These calculated values have been blurred a little, so none is exact.

At the approximate DFT-r2SCAN level, the solute segregation energy ΔE_seg referenced to a bulk-like site in Ge for the GaAs/Ge(110) heterojunction with Tl replacing an interfacial Ge atom (1.46×10¹⁴/cm²) is about -0.16 eV.
For Ga- or In-site Zn at the In0.5Ga0.5As-on-InP(001) interface (0.72×10¹⁴/cm²), approximate DFT-r2SCAN gives the impurity segregation energy (interface minus bulk In0.5Ga0.5As) as 0.03 eV.
Approximate DFT-r2SCAN predicts the impurity segregation energy (interface minus bulk GaN) for O in place of N at the interface of AlN on GaN(0001) (2.85×10¹⁴ per cm²) to be 0.10 eV.
For an interfacial C_Ge or C_Si defect in the Si0.75Ge0.25/Si(001) heterostructure (1.69×10¹⁴/cm²) (remark: the alloy is an ordered stand-in), the approximate DFT-HSE06 solute segregation energy ΔE_seg referenced to a bulk-like site in Si is -0.1 eV.
Checked the approximate DFT-HSE06 solute segregation energy ΔE_seg referenced to a bulk-like site in Ge for substitutional Te on Ge or Si sites at the Ge/Si0.25Ge0.75(001) interface (1.59×10¹⁴/cm²) (remark: the alloy is an ordered stand-in) and got -0.04 eV.
The approximate DFT-HSE06 number for the impurity segregation energy (interface minus bulk Si0.5Ge0.5) of an interfacial P_Ge or P_Si defect in the Si0.5Ge0.5/Si(110) heterostructure (1.19×10¹⁴/cm²) (remark: the alloy is an ordered stand-in) is about -0.06 eV.
System: an interfacial Be_Ge or Be_Si defect in the Si0.5Ge0.5/Si(110) heterostructure (0.6×10¹⁴/cm²) (remark: the alloy is an ordered stand-in); functional: approximate DFT-r2SCAN; impurity segregation energy (interface minus bulk Si0.5Ge0.5): 0.0 eV.
With exchange and correlation described by approximate DFT-HSE06, the solute segregation energy ΔE_seg referenced to a bulk-like site in Ge for Br_i at the Si0.5Ge0.5/Ge(001) heterointerface (1.55×10¹⁴/cm²) (remark: the alloy is an ordered stand-in) is -0.06 eV.
Entry for Si in place of Al or Ga at the interface of AlN on GaN(0001) (0.71×10¹⁴ per cm²): approximate DFT-r2SCAN impurity segregation energy (interface minus bulk AlN) = about -0.23 eV.
Density functional theory with approximate DFT-r2SCAN puts the impurity segregation energy (interface minus bulk InP) for Cu_i at the In0.5Ga0.5As/InP(001) heterointerface (1.43×10¹⁴/cm²) at -0.01 eV.
Note on Te in place of Ge or Si at the interface of Si0.75Ge0.25 on Si(110) (0.6×10¹⁴ per cm²) (remark: the alloy is an ordered stand-in): solute segregation energy ΔE_seg referenced to a bulk-like site in Si with approximate DFT-r2SCAN is -0.16 eV.
If you need the impurity segregation energy (interface minus bulk GaAs) for Al- or Ga-site In at the AlAs-on-GaAs(001) interface (1.56×10¹⁴/cm²), approximate DFT-r2SCAN gives about 0.0 eV.
For AlN on (0001) GaN with Te substitution for N at the interface (2.85×10¹⁴/cm²), approximate DFT-HSE06 gives the impurity segregation energy (interface minus bulk AlN) as -1.12 eV.
Turning to Na_i at the Si/Si0.75Ge0.25(001) heterointerface (1.66×10¹⁴/cm²) (remark: the alloy is an ordered stand-in), the approximate DFT-HSE06 solute segregation energy ΔE_seg referenced to a bulk-like site in Si amounts to about -0.1 eV.
For H_i at the GaAs/Ge(001) heterointerface (1.55×10¹⁴/cm²) (remark: another sort of site lies lower), we find the approximate DFT-HSE06 solute segregation energy ΔE_seg referenced to a bulk-like site in Ge to be -0.1 eV.
We report the approximate DFT-r2SCAN impurity segregation energy (interface minus bulk GaN) for Al- or Ga-site Mg at the Al0.25Ga0.75N-on-GaN(0001) interface (2.85×10¹⁴/cm²) as about -0.06 eV.
